Estimates, from a fitted model

For each compound: ML-estimated bandgap [eV]; ML-estimated Debye θ [K]; ML-estimated highest optical phonon frequency [meV]; ML-estimated heat of formation [eV per atom]
CsPb2Cl0.98Br4.02 | 3.8 110 22 -1.32
Al2FeS3.69Se0.31 | 2.0 350 62 -1.13
Ba3Ta2SeO10 | 3.9 320 110 -2.91
Au1.99Ag0.01O3 | 1.7 260 81 -0.04
Zn4KSb3 | 0.39 160 23 -0.23
SrMgSn0.75Ge0.25Se4 | 2.0 210 39 -1.24
Hg0.9Co0.1I2 | 2.4 92 25 -0.34
InGa1.8Zn0.2N3 (space group Cmc21) | 2.2 510 88 -0.46
Li2PtI6 | 1.2 130 31 -0.69
Ag3.82Ba6Sn3.18S16 | 2.2 230 44 -1.32
Ba0.31Sr0.69HfO3 (space group Pm-3m) | 5.7 490 93 -3.72
Y2Ti3B2O12 | 3.7 590 160 -3.33
Sn0.9Mn0.1Se | 0.74 190 22 -0.46
HfSe5 | 0.71 160 35 -0.74
CuAl0.1Ga0.9Te2 | 1.4 230 34 -0.37
Mn0.02Cd0.98SbS2Br | 2.1 190 39 -0.62
NaInSn2Se6 | 1.8 170 32 -0.62
Zn0.35Co2.65O4 | 1.7 550 84 -1.37
LiFe3Cl2O4 | 2.0 350 94 -1.64
Hg2Ga4Na2S9 | 2.8 220 49 -0.86
W3HgSnN6 | 1.2 330 110 -0.21
Cd0.17Eu0.83S | 1.9 250 30 -2.18
ScInGeSe4 | 1.2 220 34 -0.94
Gd0.7Tb0.3TaO4 | 5.0 410 100 -3.52